Surrogate-model predictions

ML-predicted r2SCAN gives Ru interstitial, q = +1 in zinc-blende ZnSe a migration barrier of 0.49 eV.
surrogate HSE06 predicts that the 1NN complex of the La_Al substitutional defect with Fe substituting for Al in alpha-Al2O3 (R-3c) (remark: shallow levels aren't counted) has a thermodynamic -1/-2 level above the valence band of 7.37 eV.
estimated HSE06 gives Ge on the Si sublattice directly beside Zn substituting for Si in quartz (SiO2) (P3221) a fixed-charge binding energy (q = -2) of 0.06 eV.
ML-predicted HSE06 gives the nearest-neighbour configuration of a single Li atom replacing Hf and Br substituting for O in Hf0.5Zr0.5O2 in hafnia's polar orthorhombic form, with Hf and Zr in alternate (001) planes (remark: shallow levels aren't counted) a E_C − ε(+2/+1) of 4.55 eV.
ML-predicted HSE06 gives a nearest-neighbor pair of an Y_In substitution and a Nb atom occupying an In site in bixbyite In2O3 a binding energy of the neutral pair of 0.13 eV.
ML-HSE06 gives the Cl_C substitutional defect as a nearest neighbour of Na at an interstitial site in 3C-SiC a binding energy (positive if they attract) (Cl_C(+1) + Na_i(+1) → Cl_C–Na_i(+2)) of 0.01 eV.
estimated HSE06 gives a Li atom occupying a Ga site beside a Cu atom occupying a Ga site in beta-Ga2O3 (remark: shallow levels aren't counted) a 0/-1 charge-state transition energy above the VBM of 1.68 eV.
ML-HSE06 gives the first-neighbour pair formed by substitutional I on the Se site and a single Se vacancy in 2H-WSe2 (P63/mmc) a neutral complex dissociation energy of 0.9 eV.
ML-estimated HSE06 predicts that P substituting for O paired with S in place of one O atom in rutile SnO2 has a E_B (neutral) of 0.5 eV.
ML-predicted HSE06 predicts that an extra Cl atom between lattice sites immediately neighbouring interstitial Fe in silicon has a binding energy, neutral complex from neutral partners of 0.7 eV.
estimated HSE06 gives F on O's site next to interstitial N in cubic Sc2O3 (Ia-3) a binding energy (positive if they attract) (Fermi level at the conduction band's bottom) of 1.41 eV.
surrogate HSE06 predicts that a Ca_Al substitution paired with a Na atom occupying an Al site in wurtzite AlN (P63mc) has a Fermi-level-dependent binding energy at the conduction band's bottom of -0.98 eV.
ML-estimated HSE06 predicts that the first-neighbour pair formed by interstitial F and one C atom in place of a host B atom in cubic BN has a binding energy of the pair in charge state -2 of 0.52 eV.
estimated HSE06 predicts that the nearest-neighbour pair of Lu substituting for Hf and the F-on-O substitution in HfO2 (Pca21) (remark: shallow levels aren't counted) has a +1/0 ionization level above the VBM of 0.4 eV.
surrogate r2SCAN gives diffusing Pd interstitials in the +1 charge state in ZrO2 (tetragonal) a diffusion barrier of 1.74 eV.
estimated HSE06 gives Sn on Mg's site next to a vacancy of O in rock-salt MgO a binding energy (attraction positive) for Sn_Mg(-1) + v_O(0) → Sn_Mg–v_O(-1) of 1.9 eV.
ML-estimated HSE06 gives a complex of a C atom occupying a La site and interstitial Mn in hexagonal La2O3 (P-3m1) (remark: shallow levels aren't counted) a thermodynamic charge transition level (+2/+1) from the valence band of 3.57 eV.
ML-r2SCAN gives F migration by the interstitial mechanism in ZnO (P63mc) (wurtzite, charge +1) a rate-limiting migration barrier of 1.39 eV.
ML-estimated r2SCAN predicts that the 0 state of As substituting C and migrating via a C vacancy in C (Fd-3m) (diamond-cubic) has a hopping barrier for long-range diffusion of 8.08 eV.
ML-predicted HSE06 gives Re on In's site next to W on In's site in cubic InP (F-43m) (remark: shallow levels aren't counted) a +1/0 level, VBM-referenced of 1.26 eV.
surrogate HSE06 gives the In_Si-In_Si pair in beta-Si3N4 (remark: shallow levels aren't counted) a location of ε(0/-1) above the valence band edge of 0.68 eV.
ML-predicted HSE06 predicts that the nearest-neighbour configuration of the Mg_Ga substitutional defect and substitutional Si on the N site in wurtzite GaN (remark: shallow levels aren't counted) has a transition level below conduction band (+2/0) of 2.12 eV.
surrogate HSE06 predicts that the V_Te-Fe_i complex in zinc-blende ZnTe has a binding energy with the Fermi level at the conduction band's bottom of 0.66 eV.
surrogate HSE06 predicts that interstitial F next to interstitial Na in germanium has a binding energy for F_i(-1) + Na_i(+1) → F_i–Na_i(0) of 0.53 eV.